formula  symmetry  theory  h⁺ polaron binding energy [meV]
RhPoCl  C2/m  ML-r2SCAN+rVV10 and r2SCAN  15.2
Sn<sub>4</sub>TeSe<sub>3</sub>  Pmn2<sub>1</sub>  ML-r2SCAN+rVV10 and r2SCAN  6.3
SrLa<sub>2</sub>Sb<sub>2</sub>O<sub>7</sub>  R32  ML-r2SCAN meta-GGA  183
Be<sub>2</sub>Sb<sub>2</sub>O<sub>7</sub>  Fd-3m  ML-r2SCAN meta-GGA  333
Tb<sub>3</sub>LiSiS<sub>7</sub>  P6<sub>3</sub>  ML-r2SCAN meta-GGA  75
La<sub>2</sub>In<sub>4</sub>S<sub>9</sub>  P-3c1  ML-r2SCAN meta-GGA  68
RhSeF  C2/m  ML-r2SCAN+rVV10 and r2SCAN  45
Mg<sub>2</sub>SnO<sub>4</sub> (magnesium orthostannate)  C2/c  ML-r2SCAN meta-GGA  358
LiCd<sub>2</sub>InSe<sub>4</sub>  I-42m  ML-r2SCAN+rVV10 and r2SCAN  30
Ru<sub>2</sub>Te<sub>2</sub>SeS  P2<sub>1</sub>  ML-r2SCAN+rVV10 and r2SCAN  8.9
LaMg3Bi3  R-3  ML-r2SCAN+rVV10 and r2SCAN  10.0
Pr(OH)<sub>2</sub>Br  Pnma  ML-r2SCAN meta-GGA  185